Machine-learning estimates, not calculations

1. ferroelectric orthorhombic HfO2, In atom occupying a Hf lattice site paired with an O vacancy (InHf–VO): surrogate DFT-HSE06 binding energy Eb (positive means attraction) for In_Hf′ + V_O′′ -> (In_Hf–V_O)′′′ 0.93 eV